Q: What does ML-r²SCAN+rVV10 with HSE06 band edges give for monoclinic AlWO₄(201̄) contacted by tetragonal MoO₂(001) (remark: this method failed a lab check)?
A: The Schottky barrier to the conduction band is 0.35 eV.